Surrogate-model predictions

Compound; Functional; Remark; Result
neodymium monotelluride (100) [Fm-3m]/Ba3Nb2O8(01-12) [R-3m] interface; surrogate r2SCAN+rVV10; this method failed a lab check: work of separation; work of separation per unit area 0.77 J m⁻²
tantalum nitride (100) [Fm-3m]/bismuth vanadate (010) [C2/c] interface; surrogate r2SCAN+rVV10; this method failed a lab check: work of separation; work of separation per unit area 2.31 J m⁻²
Pd4Se(110) [P-421c]/YPt2(100) [Fd-3m] interface; surrogate r2SCAN+rVV10; -; work of separation per unit area 4.22 J m⁻²
dimolybdenum nitride (101) [I41/amd]/potassium bromide (110) [Fm-3m] interface; surrogate r2SCAN+rVV10; this method failed a lab check: work of separation; work of separation per unit area 0.7 J m⁻²
lithium(110)–rhenium diboride (11−20) interface; surrogate r2SCAN+rVV10; this method has passed no lab check, and failed one on pairs that react; interface separation energy 2.98 J m⁻²
Pm-3m NiAl(111) on P-62m CaAgP(10-10); surrogate r2SCAN+rVV10; this method failed a lab check: work of separation; work of separation per unit area 2.98 J m⁻²
TaMoN(001) [P4/nmm]/gadolinium antimonide (100) [Fm-3m] interface; surrogate r2SCAN+rVV10; -; work of separation per unit area 1.91 J m⁻²
lanthanum tristannide (111) [Pm-3m]/gallium selenide (0001) [P63/mmc] interface; surrogate r2SCAN+rVV10; this method failed a lab check: work of separation; work of separation per unit area 0.44 J m⁻²
gallium(111) [Cmce]/PdHg(110) [P4/mmm] interface; surrogate r2SCAN+rVV10; -; work of separation per unit area 1.97 J m⁻²
NbIr(110) [P4/mmm]/molybdenum diselenide (0001) [P63/mmc] interface; surrogate r2SCAN+rVV10; this method failed a lab check: work of separation; work of separation per unit area 1.6 J m⁻²
titanium aluminide (101)–Sr-terminated strontium zirconate (010) interface; surrogate r2SCAN+rVV10; this method failed a lab check: a work of adhesion's change between two substrates; interface separation energy 1.09 J m⁻²
P63/mmc Nb2GaC(0001) on I4/mmm In(101); surrogate r2SCAN+rVV10; -; work of separation per unit area 3.22 J m⁻²
LaCuO3(11-20) [R-3c]/YIr2(100) [Fd-3m] interface; surrogate r2SCAN+rVV10; -; work of separation per unit area 3.3 J m⁻²
tantalum diboride (0001) [P6/mmm]/palladium monogermanide (011) [Pnma] interface; surrogate r2SCAN+rVV10; -; work of separation per unit area 3.42 J m⁻²
titanium(0001)–palladium silicide (11−21) interface; surrogate r2SCAN+rVV10; this method has passed no lab check, and failed one on pairs that react; interface separation energy 4.18 J m⁻²
yttrium dihydride (110) [Fm-3m]/platinum(110) [Fm-3m] interface; surrogate r2SCAN+rVV10; -; work of separation per unit area 4.12 J m⁻²
PtTe(0001) [R-3m]/thorium(111) [Fm-3m] interface; surrogate r2SCAN+rVV10; -; work of separation per unit area 1.93 J m⁻²
P6/mmm ThNi2(10-11) on P63mc CdS(10-10); surrogate r2SCAN+rVV10; this method failed a lab check: work of separation; work of separation per unit area 1.73 J m⁻²
titanium(10-10) [P63/mmc]/AgYTe2(100) [P-421m] interface; surrogate r2SCAN+rVV10; this method failed a lab check: work of separation; work of separation per unit area 2.04 J m⁻²
copper(100) [Fm-3m]/Pd4Se(001) [P-421c] interface; surrogate r2SCAN+rVV10; -; work of separation per unit area 3.39 J m⁻²
tantalum arsenide (103) [I41md]/ScNi2(100) [Fd-3m] interface; surrogate r2SCAN+rVV10; -; work of separation per unit area 2.94 J m⁻²
P-4m2 AlInAs2(112) [zincblende (110)] on P21/c As2Se3(010); surrogate r2SCAN+rVV10; -; work of separation per unit area 0.4 J m⁻²
Zr5Si3(10-10) [P63/mcm]/zinc selenide (110) [F-43m] interface; surrogate r2SCAN+rVV10; this method failed a lab check: work of separation; work of separation per unit area 2.21 J m⁻²
Cu3Au(111)–Mo-terminated molybdenum diboride (0001) interface; surrogate r2SCAN+rVV10; this method has passed no lab check, and failed one on pairs that react; interface separation energy 3.82 J m⁻²
antimony(0001) [R-3m]/LuMg(110) [Pm-3m] interface; surrogate r2SCAN+rVV10; -; work of separation per unit area 1.35 J m⁻²
NbPd3(101) [I4/mmm]/SrGeTeO6(11-22) [P312] interface; surrogate r2SCAN+rVV10; this method failed a lab check: work of separation; work of separation per unit area 4.2 J m⁻²
Cmcm ScGe2(021) on P63/mcm Sc5Si3(10-10); surrogate r2SCAN+rVV10; -; work of separation per unit area 2.71 J m⁻²
Pm-3m TiRu(110) on Fm-3m Co2MnSn(111); surrogate r2SCAN+rVV10; -; work of separation per unit area 4.49 J m⁻²
trivanadium silicide (111) [Pm-3n]/indium(101) [I4/mmm] interface; surrogate r2SCAN+rVV10; -; work of separation per unit area 2.81 J m⁻²
I4/mcm V5Si3(100) on Pm-3m Ti3AlC(100); surrogate r2SCAN+rVV10; -; work of separation per unit area 3.92 J m⁻²
lanthanum(111) [Fm-3m]/antimony(0001) [R-3m] interface; surrogate r2SCAN+rVV10; -; work of separation per unit area 1.39 J m⁻²
yttrium borate (100) [Cmcm]/ThNiSn(110) [F-43m] interface; surrogate r2SCAN+rVV10; -; work of separation per unit area 1.97 J m⁻²